Crystal; Space group; Case; Theory; Remark; Result
hexagonal Y2Pd; P-62m; -; ML-DFT-r2SCAN; -; interband ε2 (3 eV) 8.5
tetragonal AgGa5S8; P-42m; -; ML-r2SCAN+rVV10; -; cohesive energy 3.78 eV/atom
orthorhombic Al2Au3Zn2; Cmcm; -; ML-DFT-r2SCAN; -; resistivity times mean free path 12.9 ×10⁻¹⁶ Ω m²
tetragonal Zr2Pd9Zn; P4/mmm; -; ML-DFT-r2SCAN; -; interband ε2 (0.75 eV) 22.6
Ca2Si4Se5O5; Pnma; at 300 K; ML-DFT-r2SCAN; -; lattice thermal conductivity 0.83 W/(m K)
tetragonal Ba2UWO6; I4/m; -; ML-r2SCAN+U; -; distance to the next conduction band of its spin 0.06 eV
rhombohedral GeSePo3; R-3m; -; ML-r2SCAN+rVV10; -; magnetic moment 0.000 μB per atom
ScCuZn2; Cmcm; -; ML-DFT-r2SCAN; probably metallic, and in good metals electrons carry most of the heat; minimum lattice thermal conductivity 0.86 W/(m K)
Pnma YAlO3(100) on Pnma Sb2S3(101), fit 2; -; -; ML-r2SCAN+rVV10; -; interface dipole -0.60 eV
monoclinic C14H16N14Mg; C2/m; -; ML-DFT-HSE06; -; predicted least direct gap 5.06 eV
rhombohedral La2Eu3GdO9; R-3c; -; ML-DFT-HSE06; -; magnetic moment 1.399 μB per atom
rhombohedral Sn2Mg3In; R-3m; -; ML-DFT-r2SCAN; -; elastic constant (C33) 72 GPa
trigonal Y6NiTi2S14; P3; -; ML-DFT-r2SCAN; -; predicted least direct gap 1.18 eV
Na2Y6Pt3Au22; C2/m; -; ML-DFT-r2SCAN; -; resistivity times mean free path along worst axis 31.7 ×10⁻¹⁶ Ω m²
monoclinic La5Sc5Ni2; Pc; -; ML-DFT-r2SCAN; -; volume 27.4 Å³ per atom
orthorhombic TlSO2Br; Pmmn; -; ML-DFT-r2SCAN; -; r2SCAN gap without the coupling 1.93 eV